{"compound": "Cr", "space_group": "Im-3m", "system": "dilute W solute", "method": "ML-r²SCAN", "solution energy relative to the elemental solute [eV]": 0.78}
{"compound": "SrCaFeF7", "space_group": "P2/c", "method": "ML-r²SCAN+U", "remark": "without LO-TO splitting", "ω_max(Γ) [cm^-1]": 561}
{"compound": "BaCa3Zr4O12", "space_group": "P4/mmm", "method": "ML-r²SCAN", "shear modulus G [GPa]": 94}
{"compound": "K6Cl5", "space_group": "C2/m", "method": "ML-r²SCAN+rVV10", "predicted energy gap [eV]": 0.00}
{"compound": "Sr3As4 (010)/SnO2 (101)", "method": "ML-r²SCAN+rVV10 with HSE06 band edges", "hole barrier from the film into the substrate [eV]": 2.93}
{"compound": "Y2LuSc3Sb2Se6", "space_group": "P4/mmm", "method": "ML-r²SCAN+rVV10", "shear modulus G [GPa]": 42.3}
{"compound": "Pm-3m TiIr3(111) on P63mc InN(11-20)", "method": "ML-r²SCAN+rVV10", "remark": "this method failed a lab check", "work of separation (WoS) [J/m2]": 2.97}
{"compound": "a-(SnO2)0.82(SiO2)0.11(ZnO)0.07", "method": "ML-r²SCAN+rVV10", "remark": "a learned potential made the glass", "mass density ρm [g cm⁻³]": 6.07}
{"compound": "Nd3AlS6", "space_group": "Cmc21", "method": "ML-HSE06", "clamped-ion dielectric permittivity ε(∞)": 5.47}
{"compound": "(001)-oriented PbBiTe2I surface", "space_group": "P2_1/m", "method": "ML-r²SCAN+rVV10", "ionization potential (IP) [eV]": 5.74}
{"compound": "CaScGa10Fe6Ir6", "space_group": "Immm", "method": "ML-r²SCAN", "predicted energy gap [eV]": 0.00}
{"compound": "TiRe on GaN(000-1)", "method": "ML-r²SCAN with HSE06 band edges", "remark": "this method failed a lab check", "electron barrier height [eV]": 0.89}
{"compound": "KLaMgTeO6", "space_group": "I-4", "method": "ML-HSE06", "formation energy [eV atom⁻¹]": -2.21}
{"compound": "(10-10)-oriented SrCa2WO6 surface", "space_group": "R3", "system": "from the bulk band edges", "method": "ML-HSE06", "ionization potential (IP) [eV]": 5.58}
{"compound": "a-Hf13Sb14Se73 (at.%)", "method": "ML-r²SCAN", "remark": "a learned potential made the glass", "zero-frequency dielectric constant": 18.2}
{"compound": "Na3Sc(PO4)2", "space_group": "C2/c", "method": "ML-r²SCAN", "r2SCAN electronic dielectric constant": 2.73}